amorphous Ta60Ti30Pb10 oxide was studied in ML-r²SCAN (remark: a learned potential made the glass), where its low-frequency dielectric constant equals 22.3. Within ML-r2SCAN with HSE06 band edges, a Te vacancy in BeMgTe$_{2}$ (#122) (at the allowed chemical potentials that minimize its formation energy) (remark: further charges may be stable) is found to have a formation energy (E$_{F}$ = E$_{g}$/2) of 2.96 eV. Within an ML model of the study of a defect (r2SCAN, against HSE06's band edges), O at an interstitial site in orthorhombic silver indium selenide (remark: further charges may be stable) is found to have a defect formation energy E$_{f}$ (E$_{F}$ at midgap, most favorable chemical potentials) of 1.72 eV. Within ML-r²SCAN, NiNb$_{2}$Na$_{2}$P$_{3}$O$_{12}$ (#139) is found to have a hole effective mass of 4.6 m0. LiO (11-20) on a Cu$_{3}$VS$_{4}$ (100) substrate was studied in ML-r2SCAN+rVV10 with HSE06 band edges, where its valence band lineup (LiO measured from Cu$_{3}$VS$_{4}$) equals -0.79 eV. A Te vacancy in CdAgRbTe$_{2}$ (#119) was studied in ML-r2SCAN+rVV10 with HSE06 band edges (remark: further charges may be stable), where its ε(0/-1) − E$_{v}$ equals 1.51 eV. Within ML-HSE06 with spin–orbit coupling, the In$_{x}$Ga$_{1-x}$P (x = 0.25)/In$_{0.3125}$Al$_{0.5625}$Ga$_{0.125}$As heterojunction, pseudomorphic on InP(001) (remark: this method failed a lab check) is found to have a valence band lineup (In$_{0.25}$Ga$_{0.75}$P measured from In$_{0.3125}$Al$_{0.5625}$Ga$_{0.125}$As) of 0.11 eV. Within ML-r²SCAN, melt-quenched amorphous SiLaTiO$_{x}$N$_{y}$ (Si:La:Ti = 76:20:4, O:N = 87:13) (remark: a learned potential made the glass) is found to have an estimated bandgap with tail states of 3.04 eV.